These calculated values have been blurred a little, so none is exact

When Al on Si's site next to a vacancy of N in Si2N2O (Cmc21) is calculated with approximate HSE06 hybrid DFT (remark: Al_Si–v_N(+2) can rearrange into a lower defect; Al_Si–v_N can rearrange into a lower defect), the E_CBM - E(2+/0) is 5.82 eV.
When the O_{i}–Se_{Si} pair in diamond cubic Si is calculated with approximate HSE06 hybrid DFT, the E_CBM - E(2+/+) is 0.57 eV.
We ran approximate HSE06 hybrid DFT on Zn on Sn's site next to Zn on Sn's site in rutile SnO2 (P42/mnm) (remark: the host may rearrange around Zn_Sn–Zn_Sn(-2)) and found that its E_CBM - E(2-/3-) is 0.49 eV.
We ran approximate HSE06 hybrid DFT on B on Si's site next to C on Si's site in α-quartz SiO2 (P3221) and found that its E_CBM - E(0/-) is 4.74 eV.